Task: estimate the ML-r2SCAN and HSE06 result for Cu2 O7 P1 V1 [No. 8].
Answer: static dielectric constant κ 10.3

Q: What does an ML model of a dielectric-dependent hybrid+SOC give for LaScO3/BiAl0.25Sc0.75O3 on AgTaO3(001) (remark: this method failed a lab check)?
A: The conduction band offset of BiAl₀.₂₅Sc₀.₇₅O₃ with respect to LaScO₃ is -1.87 eV.

Task: estimate the ML-r2SCAN result for NiTiN [P4/mmm].
Answer: formation enthalpy -1.09 eV atom⁻¹

Task: estimate the ML-r2SCAN result for Na₂H₂₀C₃₃N₆ [No. 2] (remark: without LO-TO splitting).
Answer: highest phonon wavenumber at q = 0 (without LO–TO splitting) 3211 cm⁻¹

Task: estimate the ML-r2SCAN result for Ag16 Au3 Ba2 Ga9 Si8 Zn6 [No. 65].
Answer: bulk modulus K 86 GPa

Task: estimate the ML-r2SCAN result for Au4 Ge4 Sc3 [No. 71].
Answer: plasma frequency ωp 2.86 eV

Q: What does ML-r2SCAN with HSE06's shift give for amorphous Al91Au9 oxynitride with 35% N (remark: a learned potential made the glass; this method failed a lab check)?
A: The predicted Tauc gap energy ET is 3.98 eV.

Task: estimate the ML-r2SCAN+rVV10 with HSE06 band edges result for a tetragonal Nb₄O₅(100) contact to cubic SrS(100) (remark: this method failed a lab check).
Answer: electron barrier height 0.64 eV

Task: estimate the ML-r2SCAN, quasi-harmonic to first order result for Ge1 Hf6 Sb2 [No. 6].
Answer: r2SCAN-calculated average linear thermal expansivity at T = 300 K 8.4 ×10⁻⁶ K⁻¹

Q: What does ML-r2SCAN with HSE06 band edges give for the hydrogen interstitial in monteponite (CdO) (remark: further charges may be stable)?
A: The E(+/0) - E_VBM is 0.93 eV.

Q: What does ML-HSE06 give for F on O's site in Ge(SO3)2 [P21/c] (remark: further charges may be stable)?
A: The E(0/−) - E_VBM is 4.28 eV.

Q: What does ML-r2SCAN+rVV10 with HSE06 band edges give for monoclinic Bi₂In₄S₉(001) on orthorhombic MoO₃(100), fit 2?
A: The valence band offset of Bi₂In₄S₉ with respect to MoO₃ is 2.62 eV.

Task: estimate the ML-HSE06 result for a fluorine monovacancy in Cd1 Cs1 F3 [No. 194] (remark: further charges may be stable).
Answer: E(0/−) - E_VBM 5.10 eV

Q: What does ML-r2SCAN+rVV10 give for Sr4Cd2Sb2P3 [Cmc21]?
A: The shear modulus G is 25.3 GPa.

Q: What does ML-r2SCAN give for a neutral bismuth monovacancy in Bi1 Mo1 O4 [No. 52] (Bi-rich conditions)?
A: The defect formation energy is 0.88 eV.

Task: estimate the ML-r2SCAN result for Cs2Se2O7 [P1].
Answer: average linear thermal expansivity at T = 300 K 26.4 ×10⁻⁶ K⁻¹

Task: estimate the ML-r2SCAN result for the (010) surface plane of Ir2 Mg4 Y5 [No. 55].
Answer: work function 3.10 eV

Q: What does ML-r2SCAN, quasi-harmonic to first order give for K6Au7 [R-3m]?
A: The r2SCAN-calculated average linear thermal expansivity at T = 300 K is 26.9 ×10⁻⁶ K⁻¹.

Q: What does ML-r2SCAN give for Cd in W at 750 K?
A: The grain-boundary segregation free energy ΔG_seg is -1.43 eV.

Q: What does ML-r2SCAN with HSE06 band edges give for interstitial Bi in BiInO3 [R3c] (in the growth that favours it most) (remark: further charges may be stable)?
A: The formation energy with the Fermi level at midgap is 4.51 eV.

Q: What does ML-r2SCAN give for the (111) surface plane of Bi4 In1 La1 Na6 S6 Te6 [No. 12] (from the bulk band edges)?
A: The VBM depth below vacuum is 4.92 eV.

Q: What does ML-r2SCAN give for the dilute limit of Sb doping in Zn [No. 194]?
A: The solution enthalpy referenced to the pure solute element is 0.98 eV.

Task: estimate the ML-r2SCAN+rVV10 result for the (001) surface plane of Au1 Se1 Te1 [No. 13].
Answer: surface energy per unit area 0.29 J m-2

Q: What does ML-r2SCAN with HSE06 band edges give for ZrRuSi on c-BN(001) (remark: this method failed a lab check)?
A: The electron barrier height is 3.31 eV.